Predictions of a model fitted to DFT for possibly hypothetical materials (not calculations):

| compound | symmetry | theory | εs |
|---|---|---|---|
| hexagonal RbLu(SeO3)2 | P6_3mc | ML-r²SCAN | 8 |
| monoclinic AcHfNbO6 | P2/m | ML-PBE0 | 22 |
| orthorhombic B2Tl4O9 | Pbam | ML-r²SCAN+U and PBEsol+U | 19 |
| Sr7CaZr8N16 | I41md | ML-r²SCAN | 82 |
| monoclinic LiSc2OsO6 | P2_1/c | ML-r²SCAN and HSE06 | 22 |
| orthorhombic Co3V2O8 | Cmc2_1 | ML-r²SCAN+U and HSE06 | 10 |
| tetragonal PbLa2S4 | I-42d | ML-HSE06 | 45 |
| monoclinic La2MgGeO6 | P2_1/c | ML-r²SCANh | 22 |